Within an ML model of the study of a defect (r2SCAN, against HSE06's band edges, with one trapped carrier's self-interaction removed), Te replacing S in InGeS (#156) (remark: further charges may be stable) is found to have a defect formation energy for a midgap Fermi level, minimized over the allowed atomic chemical potentials of 0.0 eV.

Within ML-HSE06 hybrid DFT, Li2CaThMnS5 (P2) is found to have a predicted VBM–CBM gap of 2.7 eV.

The (010) surface of ZnAlOP (Pmc21) was studied in ML-r2SCAN meta-GGA, where its ionization potential (IP) equals 5.3 eV.

a TiC(100) contact to single-layer WSSe (Se side down) was studied in ML-r2SCAN+rVV10, where its work per unit area to rigidly separate the interface equals 0.4 J/m².